interface of CdSe0.9375Te0.0625 with ZnTe, coherently strained to (110)-oriented ZnTe | ML-HSE06+SOC (remark: this method failed a lab check) | conduction band offset Ec(ZnTe) − Ec(CdSe0.9375Te0.0625): 1.34 eV
U2Ta6O19 [Cmcm] | ML-PBEsol+U (remark: without LO-TO splitting) | top zone-centre optical mode: 919 cm-1
Ti4Al [C2/m] | ML-DFT (r2SCAN) | plasma frequency: 2.12 eV
Cr2SiO4 [Fddd], neutral oxygen vacancy defect, O-rich chemical potentials | ML-r²SCAN+U | formation enthalpy: 5.76 eV
Hg2As3P [P2_12_12_1] | ML-DFT (r2SCAN) | shear modulus μ: 19.7 GPa
YPt2 on Ga2AsSb(001) | ML-DFT (r2SCAN) | interface energy: 0.30 J m-2
Ir3Ga [Pm-3m], Ga and Ir on each other's sites, charge: 0 | ML-DFT (r2SCAN) | total energy change on exchanging the positions of two nearby atoms: 0.89 eV
SrPbHf2O6 [P21] | ML-DFT (r2SCAN) | estimated band-gap energy: 3.93 eV
Ba3GaAs3 [C2221] | ML-hybrid DFT (HSE06) | ion-clamped dielectric constant: 8.8
NbMo10Pd [Pm-3n] | ML-DFT (r2SCAN) | estimated band-gap energy: 0.00 eV
LiMg3BiTe2 [Pmn2_1], absolute temperature 300 K | ML-r²SCAN+rVV10 | lattice thermal conductivity κl in the absence of isotopic disorder: 4.1 W/(m K)
K(110) on AlF3(01−12) (rhombohedral trifluoride structure) | ML-r²SCAN+rVV10 (remark: this method failed a lab check) | work of separation: 0.70 J m-2
a-Nd0.7Si0.3Se1.65 on 4H-SiC | ML-r²SCAN with hybrid band edges, after melting in r²SCAN (remark: this method failed a lab check; 4f levels left out) | conduction band offset (Nd0.7Si0.3Se1.65 relative to 4H-SiC): 0.43 eV
GeSi4Se6 (2 1 0) [F-43m], from the bulk band edges | ML-hybrid DFT (HSE06) | E_vac − E_VBM: 5.98 eV
Ac2Pd2O7 [Fd-3m] | ML-DFT (r2SCAN) | B0: 169 GPa
Cs2La4Th2Ge5Te7 [P1] | ML-DFT (r2SCAN) | estimated band-gap energy: 0.00 eV
Zr3TaRu4B8 [Pm] | ML-DFT (r2SCAN) | ΔHf: -0.74 eV per atom
MgPtBi2 [Cmcm] | ML-r²SCAN+rVV10 | shear modulus μ: 15.4 GPa
Zr3Pd9Sc2 [Immm] | ML-DFT (r2SCAN) | plasma frequency: 3.18 eV
Ge2OMg [I-42d] | ML-hybrid DFT (HSE06) | ΔHf: -0.94 eV per atom
Nd2US5 [Pnma] | ML-r²SCAN+rVV10 (remark: without LO-TO splitting) | top zone-centre optical mode: 343 cm-1
InAsSe2S2 (1 1 1) [C2], from the bulk band edges | ML-r²SCAN+rVV10 | E_vac − E_VBM: 6.15 eV
Ca2GaSbO6 (12-32) [R-3] | an ML model of the study of adsorption in HSE06+D4 (starting from r²SCAN+rVV10's structures) | H* adsorption energy ΔE_ads (hybrid DFT, HSE06+D4): -0.90 eV
NdVO3 [Pnma] | ML-DFT (r2SCAN) (remark: 4f levels left out) | estimated band-gap energy: 0.37 eV